Machine-learning estimates, not calculations

ML-estimated r2SCAN+rVV10 gives cubic K2Pt (110) on a SiC (110) [F-43m] substrate a work of separation of 1.54 J/m².
ML-estimated r2SCAN+rVV10 gives Ce (111) on top of β-gallia-type Ga2O3 (010) (remark: this method failed a lab check: a work of adhesion's change between two substrates) a work of separation of 3.19 J/m².
ML-estimated r2SCAN+rVV10 gives F-43m ScPtSb(100) on Fm-3m CaO(100) a work of separation of 0.68 J/m².
ML-estimated r2SCAN+rVV10 gives Cmcm CaAg(010) on Fm-3m TiN(100) a work of separation of 1.07 J/m².